Machine-learning estimates, not calculations

At the ML-predicted DFT-HSE06 level, the (Fe_Si–Fe_Si) defect complex in alpha-quartz silica shows a binding energy (positive if they attract) (Fe_Si(+1) + Fe_Si(+1) → Fe_Si–Fe_Si(+2)) of -0.47 eV.

According to ML-estimated DFT-HSE06, K on Zr's site next to a vacancy of O in HfZrO4 in Pc (an ordered alloy) has a binding energy (positive if they attract) (K_Zr(-1) + v_O(+2) → K_Zr–v_O(+1)) of 1.9 eV.

At the ML-estimated DFT-HSE06 level, Ga on Si's site next to Pd on Si's site in 3C-SiC in F-43m (remark: shallow levels aren't counted) shows a transition level above valence band (0/-1) of 0.73 eV.

According to estimated DFT-HSE06, the (Ta_B–F_As) defect complex in zincblende boron arsenide has a binding energy (positive if they attract) (F_As(-2) + Ta_B(0) → F_As–Ta_B(-2)) of 2.8 eV.

According to surrogate DFT-HSE06, Cr_i migration in gallium arsenide (net charge 0) has a migration barrier of 0.59 eV.

At the ML-estimated DFT-HSE06 level, F on As's site next to Si on Al's site in zinc-blende AlAs in F-43m shows a binding energy (positive if they attract) (F_As(0) + Si_Al(+1) → F_As–Si_Al(+1)) of 0.64 eV.

At the surrogate DFT-r2SCAN level, As_i migration in monoclinic hafnia (singly positive) shows a migration barrier of 2.8 eV.

At the estimated DFT-r2SCAN level, Cl_i migration in corundum aluminum oxide (triply positive) shows a migration barrier of 2.71 eV.